compound & space group & functional & low-frequency dielectric constant \\
\hline
NiPtF$_{6}$ & Fm$\bar{3}$m & ML-r2SCAN+U and HSE06 & 4.24 \\
GeAsPbN$_{3}$ & P2$_{1}$/c & ML-r2SCAN and r2SCAN+rVV10 & 17.2 \\
C$_{18}$H$_{18}$BNO & P1 & ML-r2SCAN and r2SCAN+rVV10 & 3.66 \\
CaCd$_{2}$Si$_{2}$C$_{2}$O$_{10}$ & P$\bar{1}$ & ML-r2SCAN & 9.0 \\
RbAuSe & Cmcm & ML-r2SCAN and r2SCAN+rVV10 & 7.1 \\
La$_{3}$ZnO$_{6}$ & P$\bar{1}$ & ML-r2SCAN & 20.6 \\
La3Y4Ga3Se3O21 & P-1 & ML-r2SCAN+U and HSE06 & 16.3 \\
CaHf$_{2}$(CN$_{2}$)$_{2}$N$_{2}$ & R$\bar{3}$m & ML-r2SCAN and HSE06 & 16.1 \\
Sr4TeW3O16 & P1 & ML-r2SCAN+U+rVV10, with HSE06's ε∞ & 11.2 \\
Rb$_{2}$BiAsP$_{4}$O$_{14}$ & I$\bar{4}$m2 & ML-r2SCAN and HSE06 & 11.5 \\
GdBi$_{3}$O$_{4}$Cl$_{4}$ & P4/nnc & ML-r2SCANh & 31.5 \\
Zn$_{4}$B$_{6}$O$_{13}$ & Pcca & ML-r2SCAN+U, with HSE06's ε∞ & 7.2 \\
ZnIn$_{2}$TeSe$_{3}$ & Pbca & ML-r2SCAN and r2SCAN+rVV10 & 10.7 \\
SrSnTeO$_{6}$ & P$\bar{3}$1c & ML-r2SCAN & 8.8 \\
C$_{14}$H$_{24}$Cl$_{12}$MnO$_{8}$Nb$_{6}$ & Fm$\bar{3}$m & ML-r2SCAN+rVV10 and HSE06 & 4.63 \\
CrV$_{2}$O$_{7}$ & C2/c & ML-r2SCAN+U, with HSE06's ε∞ & 27.1 \\
Sr$_{2}$NiMoO$_{6}$ (strontium nickel molybdate) & P2$_{1}$/c & ML-r2SCAN+U and HSE06 & 21.2 \\
Ba$_{3}$Lu$_{2}$S$_{6}$ & I4/mmm & ML-r2SCANh & 17.2 \\
Y$_{2}$CuGe$_{2}$O$_{8}$ & Cm & ML-HSE06 & 10.3 \\
Al$_{72}$O$_{71}$N$_{24}$S & Cm & ML-r2SCANh & 8.2 \\
Ruddlesden-Popper Ba$_{4}$Zr$_{3}$S$_{10}$ & I4/mmm & ML-r2SCAN and r2SCAN+rVV10 & 60.5 \\
Cd$_{2}$CuSi$_{2}$Ag$_{3}$S$_{8}$ & Pnma & ML-r2SCAN+rVV10 & 9.2 \\
C6H8CdO4Se2 & P21212 & ML-r2SCAN+rVV10 and HSE06 & 4.83 \\
Rb2V4O11 & C2/m & ML-r2SCAN & 21.6 \\